Learned estimates of DFT results for known or invented materials (not calculations)

Calculations on La10O10TeSe4 in P-3m1 with ML-DFT-r2SCAN yield an estimated bandgap energy of 1.8 eV.
Calculations on a (11-20)-oriented surface of Ga2Pd2Ge in P3m1 with ML-DFT-r2SCAN yield an E_ads(H) from r2SCAN of 0.0 eV.